Machine-learning estimates, not calculations

Q: What does estimated r2SCAN+rVV10 give for the tetragonal iron palladium (101)/cubic lanthanum antimonide (100) interface?
A: The ideal work of separation is 1.98 J m-2.

Q: What does estimated r2SCAN+rVV10 give for Im-3m Mo(100) on Fd-3m LuIr2(111)?
A: The ideal work of separation is 4.81 J m-2.